Estimates, from a fitted model

For each compound: ML-estimated thermal conductivity [W/(cm K)]; ML-estimated formation enthalpy [eV/atom]
scandium iron phosphide (ScFeP) is 0.069 -1.13
Cr2.05Cu0.53Fe0.54O0.12Se3.88 is 0.0190 -0.66
cobalt chromium arsenide (Co0.04Cr0.96As) (space group Pnma) is 0.0373 -0.33
nickel barium chromium antimonide (Ni9Ba9CrSb13) is 0.062 -0.73
calcium tin selenide (CaSnSe2) is 0.0129 -1.31
strontium calcium antimonide (Sr2CaSb2) is 0.0167 -1.15
rubidium potassium bismuth chloride (RbK2BiCl6) is 0.00497 -1.73
CaFe2As1.91P0.09 is 0.0294 -0.60
Cr3HfYb3CaO12 is 0.0299 -3.23
ytterbium magnesium arsenide (YbMg2As2) (space group P-3m1) is 0.0357 -1.07
FeV2Cs2Br2O6 is 0.0139 -2.14
HgLaS2 is 0.0104 -1.59
indium potassium chloride (In0.03K0.97Cl) is 0.0388 -2.21
Ho3SbO7 is 0.0170 -3.30
TlBiO2 is 0.0186 -1.04
barium strontium fluoride (Ba0.78Sr0.22F2) is 0.0315 -4.19